| compound | symmetry | system | functional | remark | result |
|---|---|---|---|---|---|
| YMnBO$_{5}$ | C2/c | - | ML-r2SCAN+U | - | valence-band hole effective mass 2.71 m_e |
| Pd2PrP2 | #139 | - | ML-DFT (r2SCAN) | - | Drude plasma frequency 4.43 eV |
| LiCuGeSe$_{3}$ | Cc | copper vacancy defect, at the allowed chemical potentials that minimize its formation energy | ML-r2SCAN with HSE06 band edges | further charges may be stable | E$_{form}$ (E$_{F}$ at midgap) 0.38 eV |
| GeSe | Pnma | (101) facet, from the bulk band edges | ML-hybrid DFT (HSE06) | - | E$_{vac}$ − E$_{VBM}$ 5.18 eV |
| Sc$_{3}$RhS$_{6}$ | R$\bar{3}$ | - | ML-hybrid DFT (HSE06) | - | estimated E$_{gap}$ 1.79 eV |
| Zn$_{2}$Cr$_{2}$SnAuS$_{8}$ | Fd$\bar{3}$m | - | ML-DFT (r2SCAN) | without LO-TO splitting | maximum zone-center phonon frequency (no LO-TO splitting) 374 cm^-1 |
| stage-2 lithiated graphite (LiC$_{12}$) | - | - | ML-r2SCAN+rVV10 | - | estimated E$_{gap}$ 0.00 eV |
| Ag$_{2}$ZnSiSe$_{3}$S | Cm | - | ML-HSE06+D3 | - | enthalpy of formation -0.47 eV atom⁻¹ |
| SnTi | Fm$\bar{3}$m | (100) facet | ML-DFT (r2SCAN) | - | work function 4.31 eV |
| CaAu2Zn2Ga | P-3m1 | - | ML-DFT (r2SCAN) | - | enthalpy of formation -0.44 eV atom⁻¹ |
| glassy Se$_{59}$Ge$_{22}$Ga$_{14}$As$_{5}$ | - | - | ML-r2SCAN+D3 | a learned potential made the glass | formation energy E$_{f}$ -0.30 eV atom⁻¹ |
| Bi$_{2}$SnVO$_{6}$ | P2$_{1}$/c | - | ML-hybrid DFT (HSE06) | - | high-frequency dielectric constant ε$_{∞}$ 6.01 |
| Ca$_{2}$Zn$_{5}$Sn$_{4}$ | Fmmm | - | ML-DFT (r2SCAN) | - | Drude plasma frequency 3.99 eV |
| cubic LaZn(110)/cubic BaF$_{2}$(110) interface | - | - | ML-r2SCAN+rVV10 with HSE06 band edges | this method failed a lab check | n-type Schottky barrier height 1.26 eV |
| Zr$_{4}$TaN$_{4}$ | I4/m | - | ML-DFT (r2SCAN) | - | Drude plasma frequency 3.62 eV |
| Ag$_{2}$Hg$_{4}$SbS$_{2}$O$_{7}$ | P$\bar{3}$m1 | - | ML-r2SCAN+rVV10 | - | enthalpy of formation -0.74 eV atom⁻¹ |
| glassy Sb$_{64}$Ge$_{23}$In$_{13}$ | - | - | ML-DFT (r2SCAN) | a learned potential made the glass | static dielectric constant 33.9 |
| a-SiO$_{2}$/a-HfO$_{2}$ interface with Sm–W oxide interlayer (cation ratio 50:50) | - | - | ML-DFT (r2SCAN) | a learned potential made the glass; this method failed a lab check; the HfO2 is largely crystalline | Vth change -0.297 V |
| crystalline Ti$_{3}$Ru–a-HfO$_{2}$ interface | - | - | ML-DFT (r2SCAN) | a learned potential made the glass; this method failed a lab check | gate electrode EWF 3.71 eV |
| BaRuInP | P4/nmm | - | ML-DFT (r2SCAN) | - | room-temperature resistivity 27.5 uOhm cm |
| glassy Al$_{2}$O$_{3}$-doped WO$_{3}$ (8.7 mol% Al$_{2}$O$_{3}$) | - | - | ML-r2SCAN+rVV10 | a learned potential made the glass | ΔE$_{f}$ -2.33 eV atom⁻¹ |
| Ca$_{4}$Se$_{3}$S | P$\bar{4}$3m | vacancy-mediated calcium self-diffusion, ion charge: 2, path: the easiest | ML-HSE06 on a learned potential's paths | - | migration barrier 0.64 eV |
| GdSb$_{2}$ | P$\bar{6}$2c | - | ML-DFT (r2SCAN) | - | estimated E$_{gap}$ 0.00 eV |
| MnGeS$_{4}$ | C2/m | (31$\bar{2}$) facet, from the bulk band edges | ML-hybrid DFT (HSE06) | - | E$_{vac}$ − E$_{VBM}$ 6.51 eV |